Surrogate-model predictions

surrogate HSE gives a Cu–O defect pair (Cu_i–O_i) in ferroelectric orthorhombic HfO2 (remark: shallow levels aren't counted) a (1−/3−) level relative to the valence band maximum of 5.13 eV. ML-estimated r²SCAN gives the C–vacancy pair moving on the As sublattice in GaAs in F-43m, cubic (zinc-blende, q=-2) a migration barrier of 2.58 eV. estimated HSE gives a Ca–La defect pair (CaHf–LaZr) in ordered Hf0.5Zr0.5O2 in Pc, monoclinic (chemically ordered alloy) an Eb (energy released on pairing) for (Ca_Hf-La_Zr) (q = +1) formed from Ca_Hf (q = 0) + La_Zr (q = +1) of 0.8 eV. surrogate HSE predicts that interstitial Ga next to interstitial Ga in beta-Ga2O3 in C2/m has an Eb (energy released on pairing) for (Ga_i-Ga_i) (q = +2) formed from Ga_i (q = +1) + Ga_i (q = +1) of 0.38 eV. ML-predicted HSE gives a Cl–I defect pair (ClSi–ISi) in 4H-SiC (remark: shallow levels aren't counted) a (1+/0) level's depth below the conduction band minimum of 1.12 eV. estimated HSE predicts that a Fe–Zr defect pair (FeAl–ZrAl) in sapphire (Al2O3) has an Eb (energy released on pairing) for (Fe_Al-Zr_Al) (q = +1) formed from Fe_Al (q = 0) + Zr_Al (q = +1) of 0.19 eV. ML-estimated HSE gives an Al–vacancy defect pair (AlW–VS) in 2H-WS2 in P6_3/mmc, hexagonal an Eb (energy released on pairing) for Fermi energy at the conduction band edge of -0.11 eV. ML-predicted HSE gives interstitial Pt (Pt_i) diffusion in InGaZnO4 in P2/m, monoclinic (ordered crystalline, q=0) a migration barrier of 1.3 eV. ML-r²SCAN predicts that As migration by the interstitial mechanism in GaN in P63mc (wurtzite, charge +5) has a migration barrier of 2.02 eV. ML-HSE gives a Te–Ti defect pair (TeSi–TiSi) in diamond cubic Si an Eb (energy released on pairing) for (Te_Si-Ti_Si) (q = +1) formed from Te_Si (q = +1) + Ti_Si (q = 0) of 0.57 eV. surrogate HSE predicts that a Pd–H defect pair (Pd_Ge–H_i) in zinc-blende Si0.5Ge0.5 in F-43m, cubic (chemically ordered alloy) (remark: shallow levels aren't counted) has a (1−/2−) level relative to the valence band maximum of 1.08 eV. surrogate HSE predicts that an In–Mg defect pair (InZr–MgZr) in baddeleyite (ZrO2) (remark: shallow levels aren't counted) has a (1−/3−) level's depth below the conduction band minimum of 3.48 eV. surrogate HSE predicts that a C–Cu defect pair (CMo–CuMo) in molybdenite (MoS2) in P6_3/mmc, hexagonal has an Eb (energy released on pairing) for (C_Mo-Cu_Mo) (q = -1) formed from C_Mo (q = 0) + Cu_Mo (q = -1) of 0.87 eV. surrogate HSE gives a B–Zr defect pair (BSi–ZrSi) in β-Si3N4 (remark: shallow levels aren't counted) a (0/1−) level relative to the valence band maximum of 0.91 eV. ML-predicted HSE gives a Sb–Ti defect pair (SbGe–TiGe) in rutile GeO2 an Eb (energy released on pairing) for Fermi energy at the conduction band edge of 0.05 eV. ML-estimated r²SCAN gives interstitial Cu (Cu_i) diffusion in Y2O3 in Ia-3, cubic (bixbyite, q=-1) a migration barrier of 1.28 eV. ML-r²SCAN gives interstitial Si (Si_i) diffusion in Cu2O in Pn-3m, cubic (cuprite, q=+4) a migration barrier of 1.12 eV. ML-HSE predicts that a Cr–N defect pair (Cr_i–N_i) in low quartz (SiO2) (remark: shallow levels aren't counted) has a (1+/0) level's depth below the conduction band minimum of 3.52 eV. estimated r²SCAN gives the F–vacancy pair moving on the S sublattice in ZnS in F-43m, cubic (zinc-blende, q=+3) a migration barrier of 1.63 eV. estimated r²SCAN gives interstitial Ni (Ni_i) diffusion in TiO2 in I4_1/amd, tetragonal (anatase, q=+1) a migration barrier of 0.63 eV. estimated HSE gives Nb on B's site next to a vacancy of N in BN in F-43m (remark: shallow levels aren't counted) a (0/1−) level relative to the valence band maximum of 4.39 eV. surrogate HSE gives interstitial Cr next to interstitial N in wurtzite AlN in P63mc an Eb (energy released on pairing) for Fermi energy at mid-gap of 2.02 eV. ML-estimated HSE gives Ge on Si's site next to Ge on Si's site in Si2N2O in Cmc21 an Eb (energy released on pairing) for Fermi energy at mid-gap of 0.04 eV. ML-r²SCAN gives interstitial Co (Co_i) diffusion in Sc2O3 in Ia-3, cubic (bixbyite, q=0) a migration barrier of 0.82 eV. surrogate HSE predicts that an Ag–La defect pair (AgCa–LaCa) in fluorite CaF2 has an Eb (energy released on pairing) for Fermi energy at the conduction band edge of 0.75 eV. estimated HSE gives a F–F defect pair (F_i–F_i) in wurtzite ZnO in P6_3mc, hexagonal (remark: shallow levels aren't counted) a (1−/2−) level's depth below the conduction band minimum of 0.99 eV. ML-HSE gives a Cu–Sr defect pair (CuLa–SrLa) in rhombohedral perovskite LaAlO3 (remark: shallow levels aren't counted) a (1−/2−) level's depth below the conduction band minimum of 4.17 eV. ML-predicted HSE predicts that a S–Zn defect pair (SC–ZnC) in C in Fd-3m, cubic has an Eb (energy released on pairing) for Fermi energy at the conduction band edge of 1.67 eV. ML-estimated r²SCAN predicts that interstitial Ru (Ru_i) diffusion in In2O3 in Ia-3, cubic (bixbyite, q=+1) has a migration barrier of 1.28 eV. ML-estimated r²SCAN gives interstitial N (N_i) diffusion in SnO in P4/nmm, tetragonal (tetragonal, q=0) a migration barrier of 1.21 eV.